# Learned estimates of DFT results for possibly hypothetical materials

At the ML-HSE06 with spin–orbit coupling level, the junction between SiGe (46.875% Ge) and SiGe (12.5% Ge) on a (110) Ge substrate (remark: this method failed a lab check) shows a valence band offset ΔEv (positive if lower in Si0.875Ge0.125) of 0.17 eV.

According to ML-HSE06 with spin–orbit coupling, Al0.6875Ga0.3125As/AlAs0.875P0.125 on In0.125Al0.875As(110) (remark: this method failed a lab check) has a valence band offset ΔEv (positive if lower in AlAs0.875P0.125) of 0.22 eV.

At the ML-HSE06 with spin–orbit coupling level, AlSb/In0.25Ga0.75Sb on CdSe(001) (remark: this method failed a lab check) shows a valence band offset ΔEv (positive if lower in In0.25Ga0.75Sb) of -0.54 eV.

At the ML-HSE06 with spin–orbit coupling level, In0.3125Ga0.6875As0.75Sb0.25/In0.25Ga0.75As on InP(001) (remark: this method failed a lab check) shows a valence band offset ΔEv (positive if lower in In0.25Ga0.75As) of 0.18 eV.

At the ML-HSE06 with spin–orbit coupling level, the junction between In0.0625Ga0.9375As0.75Sb0.25 and AlAsSb (50% Sb) on a (001) InP substrate (remark: this method failed a lab check) shows a valence band offset ΔEv (positive if lower in AlAs0.5Sb0.5) of 0.37 eV.

According to ML-HSE06 with spin–orbit coupling, the junction between In0.125Al0.5Ga0.375As and AlAsP (6.25% P) on a (001) InP substrate (remark: this method failed a lab check) has a valence band offset ΔEv (positive if lower in AlAs0.9375P0.0625) of 0.27 eV.

According to ML-HSE06 with spin–orbit coupling, the junction between AlGaN (6.25% Al) and AlInN (50% Al) on a (0001) AlN substrate (remark: this method failed a lab check) has a valence band offset ΔEv (positive if lower in Al0.5In0.5N) of -0.27 eV.

According to ML-HSE06 with spin–orbit coupling, the junction between GaAsP (87.5% P) and In0.0625Al0.9375As0.6875P0.3125 on a (001) In0.0625Al0.9375P substrate (remark: this method failed a lab check) has a valence band offset ΔEv (positive if lower in In0.0625Al0.9375As0.6875P0.3125) of 0.14 eV.

According to ML-HSE06 with spin–orbit coupling, the junction between InGaAs (56.25% In) and Zn0.9375Mg0.0625S0.3125Se0.6875 on a (110) InP substrate (remark: this method failed a lab check) has a valence band offset ΔEv (positive if lower in Zn0.9375Mg0.0625S0.3125Se0.6875) of 0.93 eV.

At the ML-HSE06 with spin–orbit coupling level, the junction between SiSn (3.125% Sn) and SiGe (71.875% Ge) on a (110) GaAs substrate (remark: this method failed a lab check) shows a valence band offset ΔEv (positive if lower in Si0.28125Ge0.71875) of -0.34 eV.

According to ML-HSE06 with spin–orbit coupling, CdTe/Zn0.375Mg0.625Te on Hg0.5625Cd0.4375Te(001) (remark: this method failed a lab check) has a valence band offset ΔEv (positive if lower in Zn0.375Mg0.625Te) of 0.30 eV.

At the ML-HSE06 with spin–orbit coupling level, the junction between Zn0.5Mg0.5S0.125Se0.875 and AlGaAs (56.25% Al) on a (001) GaAs substrate (remark: this method failed a lab check) shows a valence band offset ΔEv (positive if lower in Al0.5625Ga0.4375As) of -1.17 eV.

According to ML-HSE06 with spin–orbit coupling, the junction between Si0.8125Ge0.0625Sn0.125 and SiGe (75% Ge) on a (001) Si0.0625Ge0.9375 substrate (remark: this method failed a lab check) has a valence band offset ΔEv (positive if lower in Si0.25Ge0.75) of -0.22 eV.

According to ML-HSE06 with spin–orbit coupling, the junction between InAlAs (87.5% In) and AlSb on a (110) InP substrate (remark: this method failed a lab check) has a valence band offset ΔEv (positive if lower in AlSb) of -0.43 eV.

At the ML-HSE06 with spin–orbit coupling level, the junction between InGaP (81.25% In) and InGaP (75% In) on a (001) GaAs substrate (remark: this method failed a lab check) shows a valence band offset ΔEv (positive if lower in In0.75Ga0.25P) of 0.02 eV.

At the ML-HSE06 with spin–orbit coupling level, the junction between AlAsSb (56.25% Sb) and InAlAs (93.75% In) on a (001) InP substrate (remark: this method failed a lab check) shows a valence band offset ΔEv (positive if lower in In0.9375Al0.0625As) of -0.04 eV.

According to ML-HSE06 with spin–orbit coupling, the junction between In0.125Al0.0625Ga0.8125As0.125Sb0.875 and AlSb on a (001) In0.3125Ga0.6875Sb substrate (remark: this method failed a lab check) has a valence band offset ΔEv (positive if lower in AlSb) of 0.44 eV.

At the ML-HSE06 with spin–orbit coupling level, the junction between ZnSe and CdSSe (62.5% Se) on a (001) GaSb substrate (remark: this method failed a lab check) shows a valence band offset ΔEv (positive if lower in CdS0.375Se0.625) of 0.39 eV.

At the ML-HSE06 with spin–orbit coupling level, In0.6875Al0.3125As/In0.625Al0.3125Ga0.0625P on AlAs0.375Sb0.625(110) (remark: this method failed a lab check) shows a valence band offset ΔEv (positive if lower in In0.625Al0.3125Ga0.0625P) of 0.26 eV.

According to ML-HSE06 with spin–orbit coupling, the junction between CdTe and Hg0.375Cd0.625S0.3125Te0.6875 on a (110) Zn0.4375Cd0.5625Te substrate (remark: this method failed a lab check) has a valence band offset ΔEv (positive if lower in Hg0.375Cd0.625S0.3125Te0.6875) of 0.13 eV.

At the ML-HSE06 with spin–orbit coupling level, GaSb/In0.8125Al0.1875As0.9375Sb0.0625 on GaSb(110) (remark: this method failed a lab check) shows a valence band offset ΔEv (positive if lower in In0.8125Al0.1875As0.9375Sb0.0625) of 0.60 eV.

At the ML-HSE06 with spin–orbit coupling level, the junction between CdMgSe (12.5% Cd) and InGaSb (43.75% In) on a (110) AlSb substrate (remark: this method failed a lab check) shows a valence band offset ΔEv (positive if lower in In0.4375Ga0.5625Sb) of -2.28 eV.

At the ML-HSE06 with spin–orbit coupling level, the junction between GaAs and Al0.25Ga0.75As0.625Sb0.375 on a (110) GaAs substrate (remark: this method failed a lab check) shows a valence band offset ΔEv (positive if lower in Al0.25Ga0.75As0.625Sb0.375) of -0.46 eV.

At the ML-HSE06 with spin–orbit coupling level, the junction between AlGaP (37.5% Al) and AlGaP (50% Al) on a (001) Al0.5Ga0.5P substrate (remark: this method failed a lab check) shows a valence band offset ΔEv (positive if lower in Al0.5Ga0.5P) of 0.08 eV.

At the ML-HSE06 with spin–orbit coupling level, the junction between AlAsP (18.75% P) and SiGe (3.125% Ge) on a (001) Ge substrate (remark: this method failed a lab check) shows a valence band offset ΔEv (positive if lower in Si0.96875Ge0.03125) of -0.55 eV.

At the ML-HSE06 with spin–orbit coupling level, the junction between AlP and GaAsP (18.75% P) on a (110) GaP0.6875Sb0.3125 substrate (remark: this method failed a lab check) shows a valence band offset ΔEv (positive if lower in GaAs0.8125P0.1875) of -0.89 eV.

At the ML-HSE06 with spin–orbit coupling level, the junction between GaAs and Al0.5625Ga0.4375As0.25Sb0.75 on a (001) InP substrate (remark: this method failed a lab check) shows a valence band offset ΔEv (positive if lower in Al0.5625Ga0.4375As0.25Sb0.75) of -0.24 eV.

According to ML-HSE06 with spin–orbit coupling, the junction between AlGaAs (87.5% Al) and Zn0.625Cd0.375S0.0625Se0.9375 on a (001) In0.375Ga0.625As substrate (remark: this method failed a lab check) has a valence band offset ΔEv (positive if lower in Zn0.625Cd0.375S0.0625Se0.9375) of 0.58 eV.

According to ML-HSE06 with spin–orbit coupling, the junction between InGaAs (25% In) and InGaP (87.5% In) on a (110) GaAs substrate (remark: this method failed a lab check) has a valence band offset ΔEv (positive if lower in In0.875Ga0.125P) of 0.41 eV.

At the ML-HSE06 with spin–orbit coupling level, Al0.0625Ga0.9375As/In0.5625Al0.4375As on InP(001) (remark: this method failed a lab check) shows a valence band offset ΔEv (positive if lower in In0.5625Al0.4375As) of 0.36 eV.

At the ML-HSE06 with spin–orbit coupling level, the junction between InAsP (62.5% P) and InAlAs (68.75% In) on a (001) In0.625Al0.375As substrate (remark: this method failed a lab check) shows a valence band offset ΔEv (positive if lower in In0.6875Al0.3125As) of -0.08 eV.

According to ML-HSE06 with spin–orbit coupling, AlAs0.3125P0.5Sb0.1875/Cd0.6875Mg0.3125S0.625Se0.375 on In0.25Ga0.75As(001) (remark: this method failed a lab check) has a valence band offset ΔEv (positive if lower in Cd0.6875Mg0.3125S0.625Se0.375) of 1.19 eV.